Q: What does ML-r²SCAN+rVV10 shifted to the HSE06 gap give for Ba$_5$As$_2$O$_2$ [P4/mmm]?
A: The direct absorption edge (α = 10 μm⁻¹) is 2.2 eV.

Task: estimate the ML-r²SCAN+rVV10 result for Hf$_{0.71}$Mg$_{0.19}$Zr$_{0.1}$O$_{1.81}$ glass (remark: a learned potential made the glass).
Answer: mean bond distance 2.10 Å